# Values estimated by a neural network for materials that may not exist

Crystal, Symmetry, Functional, Mean atomic volume [Å^3/atom]
cubic Ga₈Bi₇Sb, F4̄3m, ML-r2SCAN+rVV10, 31.4
Th5TeS4, I4/m, ML-r²SCAN, 25.0
trigonal Sr₃CuTe₂O₉, P3̄m1, ML-r²SCAN, 13.5
triclinic Na₆Y₄VSiS₁₂, P1, ML-r²SCAN, 22.0
orthorhombic Ir₂Si₃, Pmn2₁, ML-r²SCAN, 14.6
tetragonal Sc₄Ru₃Al, P4/mmm, ML-r²SCAN, 17.0
rhombohedral Zn₂Sn₃GeAs₄, R3m, ML-r2SCAN+rVV10, 25.7
monoclinic NaMgO₂, C2/m, ML-r²SCAN, 10.3